crystal & method & remark & Young's modulus [GPa] \\
\hline
amorphous Y49Si35Ni16 oxide & ML-r2SCAN+rVV10 & a learned potential made the glass & 99 \\
Bi$_{2}$O$_{3}$–La$_{2}$O$_{3}$–SiO$_{2}$ glass (63.3 mol% Bi$_{2}$O$_{3}$, 20.2 mol% La$_{2}$O$_{3}$, 16.5 mol% SiO$_{2}$) & ML-r2SCAN+rVV10 & a learned potential made the glass & 47.1 \\
Ge$_{34}$Te$_{37}$Se$_{29}$ glass (at.%) & ML-r2SCAN+rVV10 & a learned potential made the glass & 20.1 \\
Si$_{45}$S$_{55}$ glass (at.%) & ML-r2SCAN+rVV10 & a learned potential made the glass & 22.9 \\
ZrO$_{2}$–Al$_{2}$O$_{3}$–TiO$_{2}$ glass (54.5 mol% ZrO$_{2}$, 21.2 mol% Al$_{2}$O$_{3}$, 24.2 mol% TiO$_{2}$) & ML-r2SCAN+rVV10 & a learned potential made the glass & 141 \\
Si$_{0.8}$Ca$_{0.16}$P$_{0.04}$O$_{1.72}$N$_{0.09}$ glass & ML-r2SCAN+rVV10 & a learned potential made the glass & 71 \\
W$_{79}$B$_{6}$H$_{15}$ glass (at.%, 1.626 g/cm3) & ML-r2SCAN+rVV10 & a learned potential made the glass & 184 \\
amorphous Zn59Sb14In14La13 oxide & ML-r2SCAN+rVV10 & a learned potential made the glass & 95 \\
HfO$_{2}$–ZrO$_{2}$–Al$_{2}$O$_{3}$ glass (45.8 mol% HfO$_{2}$, 42.5 mol% ZrO$_{2}$, 11.7 mol% Al$_{2}$O$_{3}$) & ML-r2SCAN+rVV10 & a learned potential made the glass & 146 \\
amorphous Zn51Sn39Mg10 oxide & ML-r2SCAN+rVV10 & a learned potential made the glass & 115 \\
Ir$_{13}$Si$_{87}$ glass (at.%, 2.535 g/cm3) & ML-r2SCAN+rVV10 & a learned potential made the glass & 135 \\
amorphous Mo69Zr24Ni7 & ML-r²SCAN & a learned potential made the glass; the modulus is about 15% above a fully relaxed glass's & 121 \\
amorphous Hf59Si23La18 oxide & ML-r2SCAN+rVV10 & a learned potential made the glass & 110 \\
Al$_{2}$O$_{3}$–GeO$_{2}$–SiO$_{2}$ glass (42.9 mol% Al$_{2}$O$_{3}$, 28.6 mol% GeO$_{2}$, 28.6 mol% SiO$_{2}$) & ML-r2SCAN+rVV10 & a learned potential made the glass & 112 \\
Ge$_{18}$Si$_{63}$Sb$_{19}$ glass (at.%) & ML-r2SCAN+rVV10 & a learned potential made the glass & 79 \\
amorphous Al72Mo16Nb12 oxide & ML-r2SCAN+rVV10 & a learned potential made the glass & 125 \\
SnO$_{2}$–Al$_{2}$O$_{3}$–In$_{2}$O$_{3}$–Ga$_{2}$O$_{3}$ glass (63 mol% SnO$_{2}$, 17.1 mol% Al$_{2}$O$_{3}$, 14.4 mol% In$_{2}$O$_{3}$, 5.5 mol% Ga$_{2}$O$_{3}$) & ML-r2SCAN+rVV10 & a learned potential made the glass & 131 \\
amorphous Ti76Ba13Nb11 oxide & ML-r2SCAN+rVV10 & a learned potential made the glass & 99 \\
In$_{7}$Se$_{74}$S$_{19}$ glass (at.%) & ML-r2SCAN+rVV10 & a learned potential made the glass & 13.4 \\
Si$_{0.94}$Zr$_{0.06}$O$_{0.55}$N$_{0.97}$ glass & ML-r2SCAN+rVV10 & a learned potential made the glass & 188 \\
Nb$_{34}$Fe$_{19}$Zr$_{14}$B$_{33}$ glass (at.%) & ML-r²SCAN & a learned potential made the glass; the modulus is about 15% above a fully relaxed glass's & 173 \\
Al$_{16}$Ge$_{55}$Sb$_{29}$ glass (at.%) & ML-r2SCAN+rVV10 & a learned potential made the glass & 64 \\
amorphous Si14Se43S43 & ML-r2SCAN+rVV10 & a learned potential made the glass & 10.7 \\
amorphous Si81Mg19 oxynitride with 23% N & ML-r2SCAN+rVV10 & a learned potential made the glass & 109 \\
SnO$_{2}$–WO$_{3}$–In$_{2}$O$_{3}$ glass (61.7 mol% SnO$_{2}$, 31.9 mol% WO$_{3}$, 6.4 mol% In$_{2}$O$_{3}$) & ML-r2SCAN+rVV10 & a learned potential made the glass & 90 \\
Ta$_{2}$O$_{5}$–SiO$_{2}$–ZrO$_{2}$ glass (34.2 mol% Ta$_{2}$O$_{5}$, 40.3 mol% SiO$_{2}$, 25.5 mol% ZrO$_{2}$) & ML-r2SCAN+rVV10 & a learned potential made the glass & 84 \\
HfO$_{2}$–TiO$_{2}$–La$_{2}$O$_{3}$ glass (89.9 mol% HfO$_{2}$, 9.1 mol% TiO$_{2}$, 1 mol% La$_{2}$O$_{3}$) & ML-r2SCAN+rVV10 & a learned potential made the glass & 146 \\
W$_{0.61}$Si$_{0.39}$O$_{1.02}$N$_{1.06}$ glass & ML-r2SCAN+rVV10 & a learned potential made the glass & 126 \\
Si$_{0.62}$Al$_{0.17}$B$_{0.13}$Zr$_{0.08}$O$_{1.06}$N$_{0.52}$ glass & ML-r2SCAN+rVV10 & a learned potential made the glass & 119 \\
amorphous Sb62Sn25W13 oxide & ML-r2SCAN+rVV10 & a learned potential made the glass & 84 \\
Ge$_{26}$As$_{9}$Se$_{65}$ glass (at.%) & ML-r2SCAN+rVV10 & a learned potential made the glass & 15.1 \\
amorphous Hf47Ta42Al11 oxide & ML-r2SCAN+rVV10 & a learned potential made the glass & 122 \\